Machine-learning estimates, not calculations

compound; theory; remark; work of separation W_sep [J m⁻²]
YGe3 (010)/Cd (0001); ML-r2SCAN+rVV10; -; 1.65
Ni3S2 (10-11)/Si (111); ML-r2SCAN+rVV10; this method failed a lab check: work of separation; 1.86
Mg2Ge (110)/YScO3 (100); ML-r2SCAN+rVV10; -; 1.28
InGaP2 (112) [zincblende (110)]/LaScO3 (100); ML-r2SCAN+rVV10; -; 1.37
Fm-3m Ir(100) on P4132 Mo3Al2C(100); ML-r2SCAN+rVV10; -; 5.28
Pm-3m YbIn(100) on Fm-3m ZrB12(100); ML-r2SCAN+rVV10; -; 2.94
InTe (100)/6H SiC (10-10); ML-r2SCAN+rVV10; this method failed a lab check: work of separation; 1.94
Ta2C (10-10)/NaScO2 (10-14); ML-r2SCAN+rVV10; this method failed a lab check: work of separation; 2.06
TaN (10-11) (P-6m2)/GaSb (111)A; ML-r2SCAN+rVV10; this method failed a lab check: work of separation; 2.57
NbSi2 (0001)/NbIr (101); ML-r2SCAN+rVV10; -; 4.69
SrPd2 (100)/PbClF (001); ML-r2SCAN+rVV10; this method failed a lab check: work of separation; 1.12
Mo5Si3 (100)/Bi12GeO20 (100); ML-r2SCAN+rVV10; this method failed a lab check: work of separation; 1.56
IrO2 (100)/body-centered cubic W (100); ML-r2SCAN+rVV10; -; 5.45
R-3m Bi(01-15) on P63/mmc Ti2InN(0001); ML-r2SCAN+rVV10; -; 2.39
LaNi2 (111)/Co2FeAl (111); ML-r2SCAN+rVV10; -; 2.89
ScS (100)/Al (111); ML-r2SCAN+rVV10; -; 1.05
Pm-3m ScAl3(100) on Pm-3n V3Si(100); ML-r2SCAN+rVV10; -; 3.72
TmMg (100)/YRh2 (111); ML-r2SCAN+rVV10; -; 3.27
CuGaS2 (110)/KHgF3 (110); ML-r2SCAN+rVV10; -; 1.18
KBiS2 (11-20)/BaZnO2 (10-10); ML-r2SCAN+rVV10; -; 0.77
Ba2BiSbO6 (10-11)/SiC (111)B (F-43m); ML-r2SCAN+rVV10; -; 2.4
Ir (100)/VP (10-10); ML-r2SCAN+rVV10; -; 4.76
HfW2 (100)/Ca3Ti2O7 (100); ML-r2SCAN+rVV10; this method failed a lab check: work of separation; 2.33
In (001)/Ca3SnO (110); ML-r2SCAN+rVV10; this method failed a lab check: work of separation; 1.15